# ML estimates for materials that may not exist

ML-PBEsol run on TiNb2Re intermetallic [Immm], (015) face finished: workfunction = 3.83 eV